{"formula": "ReSeTe", "sg": "P-1, no. 2", "case": "temperature: 300", "xc": "ML-r²SCAN+rVV10", "mean lattice thermal conductivity with one isotope of each element at 300 K by the Boltzmann equation in r2SCAN [W/(m K)]": 16.6}
{"formula": "1L-ZrS3/Au(111)", "xc": "ML-r²SCAN+rVV10", "unrelaxed work of separation [J/m²]": 0.53}
{"formula": "YGaO3/Ag0.5Na0.5SbO3 heterojunction, coherently strained to (001)-oriented Ba0.5Pb0.5TiO3", "xc": "an ML model of a dielectric-dependent hybrid+SOC", "remark": "this method failed a lab check", "electron barrier from the first layer into the second [eV]": -3.56}
{"formula": "Zn(0001)–C(111) (diamond type) interface", "xc": "ML-r²SCAN+rVV10 with HSE06 band edges", "electron barrier [eV]": 3.74}
{"formula": "Na2SO3", "sg": "P21/c", "case": "Na migration by the vacancy mechanism, charge: 1, path: the easiest", "xc": "ML-HSE06 on a learned potential's paths", "migration barrier [eV]": 0.39}
{"formula": "cubic ZnTe(111)B/tetragonal SnO2(100)", "xc": "ML-r²SCAN+rVV10", "remark": "this method failed a lab check", "work of separation [J/m²]": 0.60}
{"formula": "hexagonal Mg(0001)/cubic KCl(100)", "xc": "ML-r²SCAN+rVV10", "remark": "this method failed a lab check", "work of separation [J/m²]": 0.21}
{"formula": "In0.75Ga0.25As0.1875P0.8125/Ga0.8125Al0.1875Sb heterojunction, coherently strained to (001)-oriented InP", "xc": "ML-HSE06+SOC", "remark": "this method failed a lab check", "hole barrier from the first layer into the second [eV]": -1.04}
{"formula": "W3Ga gate on amorphous SiO2", "xc": "ML-r2SCAN meta-GGA", "remark": "a learned potential made the glass", "unrelaxed work of separation [J/m²]": 0.59}
{"formula": "ordered Mg0.25Cd0.75Se", "sg": "C2, no. 5", "xc": "ML-r2SCAN meta-GGA", "mean linear thermal expansion at 300 K [ppm/K]": 5.0}
{"formula": "FrCs4F5", "sg": "C2/m, no. 12", "xc": "ML-r2SCAN meta-GGA", "hole mass [m_e]": 3.8}
{"formula": "ZrMnPt2", "sg": "P-3m1, no. 164", "xc": "ML-r2SCAN meta-GGA", "predicted band gap [eV]": 0.00}
{"formula": "W(110) on MgO(110) (rock salt structure)", "xc": "ML-r²SCAN+rVV10", "remark": "this method failed a lab check", "work of separation [J/m²]": 2.25}
{"formula": "LaZn/InGaP2(001) metal-semiconductor junction", "xc": "ML-r2SCAN meta-GGA", "interface energy [J/m²]": -2.05}
{"formula": "La2As3S", "sg": "P21/m, no. 11", "xc": "ML-r2SCAN meta-GGA", "predicted band gap [eV]": 0.00}
{"formula": "Ca2Ti3Ga3Tc4", "sg": "I4mm, no. 107", "case": "(110) slab", "xc": "an ML model of the study of adsorption in HSE06+D4 (starting from r²SCAN's structures)", "adsorption energy of Cl by HSE06+D4 [eV]": -2.76}
{"formula": "Ti6NbSb", "sg": "P-4m2", "xc": "ML-r2SCAN meta-GGA", "predicted band gap [eV]": 0.00}
{"formula": "W", "sg": "Pm-3n", "case": "dilute Mn solute", "xc": "ML-r2SCAN meta-GGA", "heat of solution from its element [eV]": 0.48}
{"formula": "Cd2FeCu3Sn3O12", "sg": "P2, no. 3", "xc": "ML-r²SCAN+U", "hole mass [m_e]": 11.2}
{"formula": "Hf6RuMo11O48", "sg": "Cm", "xc": "ML-HSE06 hybrid DFT", "electronic permittivity": 3.42}
{"formula": "tetragonal K2MgH4(001)/trigonal SrMg2N2(10-11)", "xc": "ML-r²SCAN+rVV10", "remark": "this method failed a lab check", "work of separation [J/m²]": 0.54}
{"formula": "MnPd2O6", "sg": "P-31m, no. 162", "xc": "ML-GW (G0W0 from r²SCAN)", "predicted band gap [eV]": 2.23}
{"formula": "hexagonal Zr(0001)/orthorhombic BaH2(100)", "xc": "ML-r²SCAN+rVV10", "remark": "this method failed a lab check", "work of separation [J/m²]": 1.81}
{"formula": "51.9TeO2·23.5Al2O3·24.7CaO glass", "xc": "ML-r²SCAN with HSE06's shift", "remark": "a learned potential made the glass; this method failed a lab check", "predicted Tauc gap [eV]": 4.01}
{"formula": "amorphous Mg89Ti11 oxynitride with 12% N", "xc": "ML-r2SCAN meta-GGA", "remark": "a learned potential made the glass", "predicted gap with tail states [eV]": 2.74}
{"formula": "Pb2SiSe4", "sg": "Pnma, no. 62", "xc": "ML-r2SCAN meta-GGA", "formation energy [eV per atom]": -0.59}
{"formula": "amorphous SiO2/HfO2 with an oxide layer of Ti, at 10.9×10¹⁴ cations/cm²", "xc": "ML-r2SCAN meta-GGA", "remark": "a learned potential made the glass; this method failed a lab check; the HfO2 is largely crystalline", "threshold shift [V]": -0.090}
{"formula": "Zr6Ru5Pt", "sg": "Immm", "xc": "ML-r2SCAN meta-GGA", "plasma frequency [eV]": 4.25}
{"formula": "AcBi2LaO6", "sg": "P21/c", "case": "at 300 K", "xc": "ML-r2SCAN meta-GGA", "isotopically pure lattice thermal conductivity [W/(m K)]": 1.51}
{"formula": "Zr4ScV7Se18", "sg": "Cm", "case": "(10-1) surface", "xc": "ML-r2SCAN meta-GGA", "surface energy [J/m²]": 0.47}
{"formula": "KInO2", "sg": "R-3m, no. 166", "xc": "ML-HSE06 hybrid DFT", "formation energy [eV per atom]": -1.64}
{"formula": "Si7Sb51S42 glass", "xc": "ML-r²SCAN+rVV10", "remark": "a learned potential made the glass", "Young's modulus [GPa]": 22.5}